Estimates from a network trained on simulations for possibly hypothetical materials (not simulated directly).

We ran ML-HSE06 + SOC on the InP$_{0.125}$As$_{0.875}$–In$_{0.8125}$Al$_{0.1875}$As$_{0.125}$P$_{0.875}$ heterointerface grown on GaSb(001) (remark: this method failed a lab check) and found that its valence band offset (InAs$_{0.875}$P$_{0.125}$ relative to In$_{0.8125}$Al$_{0.1875}$As$_{0.125}$P$_{0.875}$) is 0.2 eV.
When InAs0.9375Sb0.0625/CdS0.6875Se0.3125 on GaSb(001) is calculated with ML-HSE06 + SOC (remark: this method failed a lab check), the valence band offset (InAs$_{0.9375}$Sb$_{0.0625}$ relative to CdS$_{0.6875}$Se$_{0.3125}$) is 1.1 eV.
We ran ML-HSE06 + SOC on the AlSb–In$_{0.8125}$Ga$_{0.1875}$As$_{0.0625}$P$_{0.9375}$ heterointerface grown on InP(001) (remark: this method failed a lab check) and found that its valence band offset (AlSb relative to In$_{0.8125}$Ga$_{0.1875}$As$_{0.0625}$P$_{0.9375}$) is 0.8 eV.
When Al0.3125Ga0.6875N/ZnO on Cd0.0625Zn0.9375O(0001) is calculated with ML-HSE06 + SOC (remark: this method failed a lab check), the valence band offset (Al$_{0.3125}$Ga$_{0.6875}$N relative to ZnO) is -0.1 eV.
When the Hg$_{0.0625}$Zn$_{0.75}$Cd$_{0.1875}$Se–Ga$_{0.1875}$In$_{0.8125}$P heterointerface grown on InP(001) is calculated with ML-HSE06 + SOC (remark: this method failed a lab check), the valence band offset (Hg$_{0.0625}$Zn$_{0.75}$Cd$_{0.1875}$Se relative to In$_{0.8125}$Ga$_{0.1875}$P) is -0.3 eV.
We ran ML-HSE06 + SOC on Hg0.625Mg0.375Te/Hg0.3125Cd0.6875Te on MgTe(001) (remark: this method failed a lab check) and found that its valence band offset (Hg$_{0.625}$Mg$_{0.375}$Te relative to Hg$_{0.3125}$Cd$_{0.6875}$Te) is -0.1 eV.
When the Ga$_{0.125}$In$_{0.875}$As–Ga$_{0.625}$Al$_{0.375}$As heterointerface grown on InP(110) is calculated with ML-HSE06 + SOC (remark: this method failed a lab check), the valence band offset (In$_{0.875}$Ga$_{0.125}$As relative to Al$_{0.375}$Ga$_{0.625}$As) is 0.2 eV.
When the In$_{0.25}$Al$_{0.75}$As$_{0.375}$Sb$_{0.625}$–In$_{0.125}$Al$_{0.875}$As$_{0.1875}$Sb$_{0.8125}$ heterointerface grown on InP(001) is calculated with ML-HSE06 + SOC (remark: this method failed a lab check), the valence band offset (In$_{0.25}$Al$_{0.75}$As$_{0.375}$Sb$_{0.625}$ relative to In$_{0.125}$Al$_{0.875}$As$_{0.1875}$Sb$_{0.8125}$) is -0.1 eV.